Estimates, from a fitted model

Columns: ML-estimated mean atomic volume [Å³ per atom]; ML-estimated coefficient of linear thermal expansion [10⁻⁶/K]; ML-estimated bulk modulus [GPa]; ML-estimated Debye temperature θ_D [kelvins]; ML-estimated total thermal conductivity [W/(m K)]
V7N5Cl5OTi | 14.1 12.7 80 400 5.1
Y3Se4O12F | 15.7 15.7 48 320 1.73
Nd6Ru2In | 27 13.3 53 180 1.58
Gd0.9Sc0.1CuO2 | 15.6 4.1 120 310 3.64
Ba2EuSnPO8 | 15.0 8.3 100 360 2.58
ZnCrH8O8 | 9.4 22.0 29 370 1.35
Yb4Si2Se3O7 | 14.5 10.6 120 330 3.05
CuSbS | 22 9.6 63 250 2.63